Estimates for ideal, clean interfaces

When tetragonal TiGa3(001)/cubic GeTe(100) is calculated with surrogate r2SCAN+rVV10 (remark: this method failed a lab check: work of separation), the interface separation energy is 1.59 J m⁻².

When Im-3m Nb(110) on C2/m In2Si2O7(010) is calculated with surrogate r2SCAN+rVV10 (remark: this method failed a lab check: work of separation), the interface separation energy is 2.76 J m⁻².

We ran surrogate r2SCAN+rVV10 on ζ-Fe2N-type W2C(010)/orthorhombic GdAlO3(001) (remark: this method failed a lab check: work of separation) and found that its interface separation energy is 2.62 J m⁻².

When hexagonal La(0001)/orthorhombic CaB2O4(001) is calculated with surrogate r2SCAN+rVV10 (remark: this method failed a lab check: work of separation), the interface separation energy is 0.71 J m⁻².

When Fe2P-type Pd2Si(10-10)/cubic CdTe(110) is calculated with surrogate r2SCAN+rVV10 (remark: this method failed a lab check: work of separation), the interface separation energy is 1.21 J m⁻².

When cubic PtAl(100)/trigonal PtSe2(0001) is calculated with surrogate r2SCAN+rVV10, the interface separation energy is 0.93 J m⁻².

When R-3m Sr2NI(0001) on Fm-3m Cs2SnCl6(111) is calculated with surrogate r2SCAN+rVV10, the interface separation energy is 0.15 J m⁻².

When hexagonal AuSn(10-10)/hexagonal MgB2(10-11) is calculated with surrogate r2SCAN+rVV10, the interface separation energy is 1.45 J m⁻².